Values estimated by a neural network for materials that may not exist:

At the ML-DFT-r2SCAN level, Sr6La9Si9Sn3O38F5 (C2/c) (remark: without LO-TO splitting) shows a top optical phonon of 1028 cm-1.

According to ML-DFT-r2SCAN, an isolated Cr impurity in face-centered cubic rhodium metal has a heat of solution from its element of -0.57 eV.

According to ML-DFT-r2SCAN, Cu6Cr3Rb2K4S12 (P4_2/mcm) has an estimated band gap of 0.00 eV.

At the ML-r²SCAN+rVV10 with HSE06 band edges level, the interface between AgMg (110) and ZrO2 (001) (tetragonal zirconia type) shows an electron barrier of 0.82 eV.

At the ML-DFT-r2SCAN level, a neutral In vacancy in Sc2Zn2In (P4/mbm) (In-rich) shows a defect formation energy of 2.35 eV.

At the ML-DFT-r2SCAN level, rubidium mercury fluoride (Rb3Hg2F7) (P-43n) shows a hole mass of 1.40 m_e.

At the ML-r²SCAN+rVV10 level, the interface between Pt (001) and rock salt-type HfC (110) (remark: this method failed a lab check) shows a work of separation of 5.10 J/m².

According to ML-DFT-HSE06, Ru_S in Zn4P6S18 (C2/m) (remark: further charges may be stable) has a transition level above valence band (0/-1) of 1.79 eV.

According to ML-r²SCAN with HSE06 band edges, N_O in M-terbium tantalate (remark: further charges may be stable; 4f levels left out) has a transition level above valence band (0/-1) of 1.91 eV.

According to ML-DFT-r2SCAN, an isolated Zr impurity in manganese metal (Mn) (I-43m) has a heat of solution from its element of -0.18 eV.

According to ML-DFT-r2SCAN, Cs and I on each other's sites in Cs3IO5 (Aem2) (charge: 0) has an energy to exchange two nearby atoms of 4.39 eV.

According to ML-r²SCAN, quasi-harmonic to first order, LaNiP (P63/mmc) has a mean linear thermal expansion at 300 K by r2SCAN of 10.3 10⁻⁶/K.

At the ML-r²SCAN+U level, the (10-10) surface plane of CaSrSb8O14 (P6_3/m) (from the bulk band edges) shows an ionization energy of 5.80 eV.

At the ML-DFT-r2SCAN level, Fe2CuGe2 (Pmma) shows a plasma frequency of 2.54 eV.

At the ML-r²SCAN+rVV10 with HSE06 band edges level, interstitial V in VCu3Te3W2Se5 (P-1) (remark: further charges may be stable) shows a transition level above valence band (+1/0) of 0.71 eV.

At the ML-r²SCAN with hybrid band edges level, the a-TiO1.45N0.36/ML MoTe2 insulator-semiconductor interface (remark: a learned potential made the glass; this method failed a lab check) shows an electron barrier of -0.15 eV.